Estimates for ideal, clean interfaces

formula	functional	remark	work of separation [J/m²]
P63/mmc Zn(10-10) on Fm-3m Au(111)	ML-r2SCAN+rVV10	-	1.98
Hf₂S(0001) (P6₃/mmc)/LaCu₂(0001) (P6/mmm) interface	ML-r2SCAN+rVV10	-	3.65
Bi(0001) (R3̄m)/HfGe₂(010) (Cmcm) interface	ML-r2SCAN+rVV10	-	0.96
CoGa(110) (Pm3̄m)/Ir(100) (Fm3̄m) interface	ML-r2SCAN+rVV10	-	4.76
RuAl(110) (Pm3̄m)/CaAgAs(101̄0) (P6̄2m) interface	ML-r2SCAN+rVV10	this method failed a lab check: work of separation	2.43
CoSn₂(100) (I4/mcm)/SrWO₄(101) (I4₁/a) interface	ML-r2SCAN+rVV10	this method failed a lab check: work of separation	0.46
Rb₂O(111) (Fm3̄m)/GaAs(100) (F4̄3m) interface	ML-r2SCAN+rVV10	-	0.51
P-6m2 WN(10-10) on R-3m RbNdSe2(10-14)	ML-r2SCAN+rVV10	this method failed a lab check: work of separation	0.56
PrH₂(111) (Fm3̄m)/PtIn₂(111) (Fm3̄m) interface	ML-r2SCAN+rVV10	-	1.32
P63/mmc Cd(0001) on P42/mnm IrO2(100)	ML-r2SCAN+rVV10	-	1.66
Cu₃Au(100) (Pm3̄m)/Al(100) (Fm3̄m) interface	ML-r2SCAN+rVV10	-	3.36
Fm-3m PtIn2(111) on Im-3m Ta(110)	ML-r2SCAN+rVV10	-	2.81
VTc(100) (Pm3̄m)/TiPtSn(100) (F4̄3m) interface	ML-r2SCAN+rVV10	this method failed a lab check: work of separation	3.36
ZrS(001) (P4/nmm)/Nb₃Si(100) (P4₂/n) interface	ML-r2SCAN+rVV10	-	2.26
P4/nmm TaMoN(001) on F-43m GaSb(110)	ML-r2SCAN+rVV10	this method failed a lab check: work of separation	0.93
P63/mcm Hf5Ge3(10-11) on Cmce Ga(001)	ML-r2SCAN+rVV10	-	2.6
Ti₃Al(101̄0) (P6₃/mmc)/LiTl(110) (Pm3̄m) interface	ML-r2SCAN+rVV10	-	2.19
Al(111)/SiO₂(101) (α-cristobalite structure) stack	ML-r2SCAN+rVV10	this method failed a lab check: a work of adhesion's change between two substrates	0.26
Nb₃S₄(101̄0) (P6₃/m)/PtAl(110) (P2₁3) interface	ML-r2SCAN+rVV10	-	1.91
InSb(100) (F4̄3m)/CdTe(100) (F4̄3m) interface	ML-r2SCAN+rVV10	-	0.71
WTe₂(001) (Pmn2₁)/Hf₂Te(100) (C2/m) interface	ML-r2SCAN+rVV10	-	0.76
Mo₂C(101) (Pbcn)/ThO₂(111) (Fm3̄m) interface	ML-r2SCAN+rVV10	this method failed a lab check: work of separation	1.78
Pbcn FeAl3Si2(100) on Ibam SiSe2(100)	ML-r2SCAN+rVV10	this method failed a lab check: work of separation	0.44
R-3m Bi3Se4(0001) on F-43m ZnTe(111)A	ML-r2SCAN+rVV10	this method failed a lab check: work of separation	0.31